{"formula": "amorphous silicon yttrium titanium aluminum oxide (Si0.49Y0.21Ti0.21Al0.09O1.85)", "xc": "ML-r²SCAN", "remark": "a learned potential made the glass", "formation energy [eV per atom]": -3.16}
{"formula": "amorphous Ge43Sr34Al23 oxide", "xc": "ML-r²SCAN", "remark": "a learned potential made the glass", "formation energy [eV per atom]": -2.73}